# Properties predicted by machine learning for known or invented materials (not first-principles results)

With ML-r2SCAN+U and HSE06, we obtain for Ni<sub>4</sub>SnO<sub>5</sub>F<sub>5</sub> (P-1) a total (electronic + ionic) dielectric constant of 9.
With ML-r2SCAN and HSE06, we obtain for AgF<sub>3</sub> (Im-3) a total (electronic + ionic) dielectric constant of 10.
With ML-r2SCAN+U+rVV10 and HSE06, we obtain for Co2Pt3O8 (C2) a total (electronic + ionic) dielectric constant of 10.
Calculations on PbCu2O4 (Ama2) with ML-r²SCAN yield a total (electronic + ionic) dielectric constant of 16.
With ML-r²SCAN, we obtain for GePtF6 (R-3) a total (electronic + ionic) dielectric constant of 5.2.
With ML-r2SCAN and r2SCAN+rVV10, we obtain for Tl<sub>5</sub>PaSe<sub>5</sub> (C2/m) a total (electronic + ionic) dielectric constant of 26.
Calculations on Ca<sub>3</sub>CdS<sub>4</sub> (P-43m) with ML-r2SCAN and r2SCAN+rVV10 yield a total (electronic + ionic) dielectric constant of 7.
With ML-r2SCAN+U and HSE06, we obtain for Sc10V4O25 (I-4) a total (electronic + ionic) dielectric constant of 28.
Calculations on WTe<sub>2</sub> (P6<sub>3</sub>/mmc) with ML-HSE06+D3 yield a total (electronic + ionic) dielectric constant of 15.
With ML-r²SCAN, we obtain for ScTa<sub>4</sub>Al<sub>3</sub>O<sub>16</sub> (C2/c) a total (electronic + ionic) dielectric constant of 21.
With ML-r2SCAN and HSE06, we obtain for RbLiScHfO<sub>3</sub>N (Pmma) a total (electronic + ionic) dielectric constant of 20.
With ML-r2SCAN+U and HSE06, we obtain for Pr<sub>6</sub>TcH<sub>6</sub>RhO<sub>16</sub> (P6<sub>3</sub>mc) a total (electronic + ionic) dielectric constant of 15.
With ML-HSE06, we obtain for Pr<sub>3</sub>Tm<sub>9</sub>Zn<sub>5</sub>SeS<sub>22</sub> (Pbca) a total (electronic + ionic) dielectric constant of 16.
Calculations on AgGa<sub>5</sub>Se<sub>8</sub> (P-42m) with ML-r2SCAN and r2SCAN+rVV10 yield a total (electronic + ionic) dielectric constant of 10.
With ML-r2SCAN+rVV10, we obtain for AgTiO(NO<sub>3</sub>)<sub>3</sub> (P2<sub>1</sub>) a total (electronic + ionic) dielectric constant of 8.
With ML-r2SCANh, we obtain for Li<sub>2</sub>AlV<sub>5</sub>N<sub>10</sub> (P-1) a total (electronic + ionic) dielectric constant of 24.